Machine-learning estimates, not calculations

ML-predicted HSE run on hexagonal La2O3 (P-3m1), P at the La position paired with an interstitial Ni atom finished: binding energy (isolated defects minus complex) for Fermi energy at the conduction band edge = 1.36 eV
ML-HSE run on ferroelectric orthorhombic HfO2, Ti at the Hf position paired with W at the Hf position finished: binding energy (isolated defects minus complex) for (Ti_Hf–W_Hf)^{-8} formed from Ti_Hf^{-2} + W_Hf^{-6} = -1.3 eV
surrogate HSE run on wurtzite AlN (P63mc), Sn at the Al position paired with Ti at the Al position finished: binding energy (isolated defects minus complex) for neutral defects = 0.66 eV
surrogate HSE run on hafnon (HfSiO4), K at the Si position paired with Mg at the Si position finished: binding energy (isolated defects minus complex) for Fermi energy at mid-gap = -1.41 eV
ML-HSE run on diamond cubic Si (Fd-3m), Ag on Si's site next to interstitial Be finished: binding energy (isolated defects minus complex) for (Ag_Si–Be_i)^{0} formed from Ag_Si^{0} + Be_i^{0} = 1.58 eV
surrogate HSE run on wurtzite BeO, interstitial Cl atom paired with an interstitial Cl atom (remark: shallow levels aren't counted) finished: (+2/+1) thermodynamic transition level above the valence band edge = 3.97 eV
ML-HSE run on 4H-SiC (P63mc), F at the Si position paired with Sn at the Si position (remark: shallow levels aren't counted) finished: (+1/0) thermodynamic transition level above the valence band edge = 1.86 eV
ML-HSE run on cuprite Cu2O (Pn-3m), migration of the N interstitial, charge state +3 finished: migration barrier = 1.07 eV